# Approximate values from a learned model (not first-principles results)

crystalline IrRu on top of a-Al2O3, with 2 O/nm² at the interface by ML-r²SCAN (remark: a learned potential made the glass; this method failed a lab check) -> WF_eff 5.31 eV
Al3Sn on top of a-SiO2 by ML-r²SCAN (remark: a learned potential made the glass; this method failed a lab check) -> WF_eff 4.04 eV
Zr on top of a-HfSiO4, with 4.5 O/nm² at the interface by ML-r²SCAN (remark: a learned potential made the glass; this method failed a lab check) -> WF_eff 3.94 eV
ReV on top of a-Al2O3 by ML-r²SCAN (remark: a learned potential made the glass; this method failed a lab check) -> WF_eff 4.03 eV
LaTa on top of a-ZrO2 by ML-r²SCAN (remark: a learned potential made the glass; this method failed a lab check) -> WF_eff 3.57 eV
CaPt on top of a-HfO2, with 2 O/nm² at the interface by ML-r²SCAN (remark: a learned potential made the glass; this method failed a lab check) -> WF_eff 3.67 eV
largely disordered Zr3Pt on top of a-Al2O3, with 2 O/nm² at the interface by ML-r²SCAN (remark: a learned potential made the glass; this method failed a lab check) -> WF_eff 3.64 eV
crystalline Mo3Ta on top of a-ZrO2, with 7 O/nm² at the interface by ML-r²SCAN (remark: a learned potential made the glass; this method failed a lab check) -> WF_eff 4.21 eV